| crystal | theory | remark | result |
|---|---|---|---|
| β-In<sub>0.5</sub>Ga<sub>1.5</sub>O<sub>3</sub>–β-Al<sub>1.25</sub>In<sub>0.25</sub>Ga<sub>0.5</sub>O<sub>3</sub> heterointerface on β-Ga<sub>2</sub>O<sub>3</sub>(001) | an ML model of a dielectric-dependent hybrid+SOC | this method failed a lab check | E<sub>c</sub>(second layer) - E<sub>c</sub>(first layer) 1.0 eV |
| amorphous Sb51S20Te29 | ML-r2SCAN | a learned potential made the glass | ε<sub>s</sub> 39 |